Compound	Method	Remark	Schottky barrier height for electrons [eV]
I4_1md NbP(001) deposited on P-31m CaSb2O6(10-12), lattice match 2	ML-r2SCAN+rVV10 with HSE06 band edges	this method failed a lab check	0.3
P6_3/mcm Mn5Ge3(0001) deposited on Pnnm FeAs2(010)	ML-r2SCAN+rVV10 with HSE06 band edges	this method failed a lab check	0.4
Pm-3m CoAl(110) deposited on Pnna GeAsSe(001)	ML-r2SCAN+rVV10 with HSE06 band edges	this method failed a lab check	1.1
I4_1/amd MoB(001) deposited on Pnma CaSnO3(001), lattice match 2	ML-r2SCAN+rVV10 with HSE06 band edges	this method failed a lab check	0.6
Pm-3m RuAl(100) deposited on Fm-3m CaO(100)	ML-r2SCAN+rVV10 with HSE06 band edges	this method failed a lab check	2.1
Fm-3m Ca(111) deposited on R-3c CaCO3(10-14)	ML-r2SCAN+rVV10 with HSE06 band edges	this method failed a lab check	1.4
C2/m NbAs2(001) deposited on P2_13 RuSi(110)	ML-r2SCAN+rVV10 with HSE06 band edges	this method failed a lab check	0.4
Pm-3m VRh3(100) deposited on I4/mmm Ba4Sb2O(001)	ML-r2SCAN+rVV10 with HSE06 band edges	this method failed a lab check	-0.1